Machine-learning estimates, not calculations

* hexagonal Hf(0001) grown on cubic CaTe(100): surrogate r2SCAN+rVV10 (remark: this method failed a lab check: work of separation) W_sep 1.2 J/m^2
* Pna21 MgGeN2(010) on F-43m BeTe(110): surrogate r2SCAN+rVV10 W_sep 0.99 J/m^2
* CaTiO₃(001) with a Sb(0001) overlayer: surrogate r2SCAN+rVV10 (remark: this method failed a lab check: a work of adhesion's change between two substrates) W_sep 0.34 J/m^2
* cubic La₂Hf₂O₇(110) grown on orthorhombic YF₃(010): surrogate r2SCAN+rVV10 W_sep 0.79 J/m^2
* Fm-3m PbF2(111) on P63/mmc GaS(0001): surrogate r2SCAN+rVV10 W_sep 0.25 J/m^2
* hexagonal YB₂(11-20) grown on hexagonal Zn(10-10): surrogate r2SCAN+rVV10 W_sep 2.34 J/m^2
* P6/mmm ZrB2(10-11) on Ccce AuSn4(010): surrogate r2SCAN+rVV10 W_sep 1.94 J/m^2
* Sr(111) on PbWO4(001) (scheelite structure): surrogate r2SCAN+rVV10 (remark: this method failed a lab check: a work of adhesion's change between two substrates) W_sep 1.17 J/m^2
* hexagonal PrBr₃(10-10) grown on cubic AlP(111)A: surrogate r2SCAN+rVV10 W_sep 0.34 J/m^2
* tetragonal Ni₃P(110) grown on rhombohedral KSmS₂(10-14): surrogate r2SCAN+rVV10 (remark: this method failed a lab check: work of separation) W_sep 1 J/m^2
* I222 Ag2BaSnSe4(010) on P63/mmc Mg3BN3(10-10): surrogate r2SCAN+rVV10 W_sep 0.63 J/m^2
* tetragonal MnIr(110) grown on hexagonal NbSi₂(10-11): surrogate r2SCAN+rVV10 W_sep 3.99 J/m^2